Output of a DFT surrogate for real and hypothetical materials (not calculations).

Compound; Space group; Case; Functional; Remark; Transition level above valence band (0/-1) [eV]
Rb2Pd3Se4; Fddd; N on Se's site; ML-r²SCAN+rVV10 with HSE06 band edges; further charges may be stable; 1.08